Compound	Method	Remark	Result
Al$_{0.6875}$Ga$_{0.3125}$P$_{0.8125}$Sb$_{0.1875}$/In$_{0.3125}$Al$_{0.6875}$As$_{0.9375}$P$_{0.0625}$ heterojunction, strained to In$_{0.625}$Al$_{0.3125}$Ga$_{0.0625}$P (001)	ML-HSE06 + spin-orbit coupling	this method failed a lab check	valence band discontinuity ΔE$_{v}$ (positive if higher in Al$_{0.6875}$Ga$_{0.3125}$P$_{0.8125}$Sb$_{0.1875}$) 0.1 eV
GaSb/In$_{x}$Al$_{1-x}$Sb (x = 0.5625) heterojunction, strained to GaSb (001)	ML-HSE06 + spin-orbit coupling	this method failed a lab check	valence band discontinuity ΔE$_{v}$ (positive if higher in GaSb) 0.0 eV
In0.125Al0.6875Ga0.1875N/In0.1875Al0.5Ga0.3125N on GaN(0001)	ML-HSE06 + spin-orbit coupling	this method failed a lab check	valence band discontinuity ΔE$_{v}$ (positive if higher in In$_{0.125}$Al$_{0.6875}$Ga$_{0.1875}$N) -0.2 eV
ZnS0.375Te0.625/AlAs0.5P0.5 on GaAs(001)	ML-HSE06 + spin-orbit coupling	this method failed a lab check	valence band discontinuity ΔE$_{v}$ (positive if higher in ZnS$_{0.375}$Te$_{0.625}$) 0.6 eV
MgTe/Cd0.25Mg0.75Se0.25Te0.75 on CdSe0.0625Te0.9375(110)	ML-HSE06 + spin-orbit coupling	this method failed a lab check	valence band discontinuity ΔE$_{v}$ (positive if higher in MgTe) -0.1 eV
InAs$_{1-x}$P$_{x}$ (x = 0.6875)/GaAs$_{1-x}$Sb$_{x}$ (x = 0.5625) heterojunction, strained to GaAs (001)	ML-HSE06 + spin-orbit coupling	this method failed a lab check	valence band discontinuity ΔE$_{v}$ (positive if higher in InAs$_{0.3125}$P$_{0.6875}$) -0.8 eV
Cd$_{x}$Mg$_{1-x}$S (x = 0.0625)/In$_{x}$Ga$_{1-x}$As (x = 0.4375) heterojunction, strained to In$_{0.3125}$Ga$_{0.6875}$As (110)	ML-HSE06 + spin-orbit coupling	this method failed a lab check	valence band discontinuity ΔE$_{v}$ (positive if higher in Cd$_{0.0625}$Mg$_{0.9375}$S) -2.3 eV
GaAs$_{1-x}$Sb$_{x}$ (x = 0.75)/InAs$_{1-x}$P$_{x}$ (x = 0.8125) heterojunction, strained to GaAs$_{0.4375}$Sb$_{0.5625}$ (110)	ML-HSE06 + spin-orbit coupling	this method failed a lab check	valence band discontinuity ΔE$_{v}$ (positive if higher in GaAs$_{0.25}$Sb$_{0.75}$) 0.9 eV
Ge0.875Sn0.125/Si0.09375Ge0.90625 on GaP(001)	ML-HSE06 + spin-orbit coupling	this method failed a lab check	valence band discontinuity ΔE$_{v}$ (positive if higher in Ge$_{0.875}$Sn$_{0.125}$) 0.4 eV
In$_{0.3125}$Al$_{0.6875}$As$_{0.6875}$P$_{0.3125}$/Ga$_{x}$Al$_{1-x}$N (x = 0.3125) heterojunction, strained to In$_{0.3125}$Al$_{0.6875}$P (001)	ML-HSE06 + spin-orbit coupling	this method failed a lab check	valence band discontinuity ΔE$_{v}$ (positive if higher in In$_{0.3125}$Al$_{0.6875}$As$_{0.6875}$P$_{0.3125}$) 1.2 eV
In$_{0.9375}$Ga$_{0.0625}$As$_{0.75}$P$_{0.25}$/InAs$_{1-x}$Sb$_{x}$ (x = 0.0625) heterojunction, strained to Zn$_{0.375}$Cd$_{0.625}$Se (001)	ML-HSE06 + spin-orbit coupling	this method failed a lab check	valence band discontinuity ΔE$_{v}$ (positive if higher in In$_{0.9375}$Ga$_{0.0625}$As$_{0.75}$P$_{0.25}$) -0.2 eV
InAs/GaAs$_{1-x}$Sb$_{x}$ (x = 0.25) heterojunction, strained to In$_{0.0625}$Ga$_{0.9375}$Sb (001)	ML-HSE06 + spin-orbit coupling	this method failed a lab check	valence band discontinuity ΔE$_{v}$ (positive if higher in InAs) -0.4 eV
In$_{x}$Ga$_{1-x}$P (x = 0.9375)/Al$_{0.625}$Ga$_{0.375}$As$_{0.25}$Sb$_{0.75}$ heterojunction, strained to GaAs$_{0.375}$P$_{0.625}$ (001)	ML-HSE06 + spin-orbit coupling	this method failed a lab check	valence band discontinuity ΔE$_{v}$ (positive if higher in In$_{0.9375}$Ga$_{0.0625}$P) -1.0 eV
In0.9375Ga0.0625As0.5625Sb0.4375/In0.4375Al0.5625As0.875Sb0.125 on InAs0.8125P0.1875(001)	ML-HSE06 + spin-orbit coupling	this method failed a lab check	valence band discontinuity ΔE$_{v}$ (positive if higher in In$_{0.9375}$Ga$_{0.0625}$As$_{0.5625}$Sb$_{0.4375}$) 0.5 eV
Cd$_{x}$Mg$_{1-x}$S (x = 0.9375)/GaAs$_{1-x}$P$_{x}$ (x = 0.125) heterojunction, strained to GaAs (001)	ML-HSE06 + spin-orbit coupling	this method failed a lab check	valence band discontinuity ΔE$_{v}$ (positive if higher in Cd$_{0.9375}$Mg$_{0.0625}$S) -1.4 eV
InAs$_{1-x}$P$_{x}$ (x = 0.6875)/In$_{0.25}$Al$_{0.75}$As$_{0.375}$Sb$_{0.625}$ heterojunction, strained to GaP$_{0.5}$Sb$_{0.5}$ (001)	ML-HSE06 + spin-orbit coupling	this method failed a lab check	valence band discontinuity ΔE$_{v}$ (positive if higher in InAs$_{0.3125}$P$_{0.6875}$) -0.6 eV
ZnSe0.6875Te0.3125/In0.25Al0.25Ga0.5As0.6875Sb0.3125 on GaAs0.9375Sb0.0625(110)	ML-HSE06 + spin-orbit coupling	this method failed a lab check	valence band discontinuity ΔE$_{v}$ (positive if higher in ZnSe$_{0.6875}$Te$_{0.3125}$) -0.9 eV
InSb/Cd$_{x}$Mg$_{1-x}$Te (x = 0.625) heterojunction, strained to InAs$_{0.1875}$Sb$_{0.8125}$ (001)	ML-HSE06 + spin-orbit coupling	this method failed a lab check	valence band discontinuity ΔE$_{v}$ (positive if higher in InSb) 1.0 eV
In0.1875Al0.1875Ga0.625As/Al0.4375Ga0.5625As on InP(001)	ML-HSE06 + spin-orbit coupling	this method failed a lab check	valence band discontinuity ΔE$_{v}$ (positive if higher in In$_{0.1875}$Al$_{0.1875}$Ga$_{0.625}$As) 0.1 eV
InAs$_{1-x}$P$_{x}$ (x = 0.5625)/In$_{0.5625}$Al$_{0.0625}$Ga$_{0.375}$As$_{0.5}$Sb$_{0.5}$ heterojunction, strained to Al$_{0.625}$Ga$_{0.375}$Sb (001)	ML-HSE06 + spin-orbit coupling	this method failed a lab check	valence band discontinuity ΔE$_{v}$ (positive if higher in InAs$_{0.4375}$P$_{0.5625}$) -0.4 eV
GaAs$_{1-x}$P$_{x}$ (x = 0.3125)/GaAs$_{1-x}$Sb$_{x}$ (x = 0.1875) heterojunction, strained to GaAs (001)	ML-HSE06 + spin-orbit coupling	this method failed a lab check	valence band discontinuity ΔE$_{v}$ (positive if higher in GaAs$_{0.6875}$P$_{0.3125}$) -0.4 eV
Cd$_{0.8125}$Mg$_{0.1875}$S$_{0.125}$Te$_{0.875}$/Cd$_{x}$Mg$_{1-x}$Te (x = 0.25) heterojunction, strained to Zn$_{0.0625}$Mg$_{0.9375}$Te (001)	ML-HSE06 + spin-orbit coupling	this method failed a lab check	valence band discontinuity ΔE$_{v}$ (positive if higher in Cd$_{0.8125}$Mg$_{0.1875}$S$_{0.125}$Te$_{0.875}$) 0.3 eV
In$_{0.1875}$Ga$_{0.8125}$As$_{0.0625}$Sb$_{0.9375}$/InAs heterojunction, strained to GaSb (001)	ML-HSE06 + spin-orbit coupling	this method failed a lab check	valence band discontinuity ΔE$_{v}$ (positive if higher in In$_{0.1875}$Ga$_{0.8125}$As$_{0.0625}$Sb$_{0.9375}$) 0.6 eV
Zn0.625Mg0.375Se0.75Te0.25/CdS on InP(001)	ML-HSE06 + spin-orbit coupling	this method failed a lab check	valence band discontinuity ΔE$_{v}$ (positive if higher in Zn$_{0.625}$Mg$_{0.375}$Se$_{0.75}$Te$_{0.25}$) 0.7 eV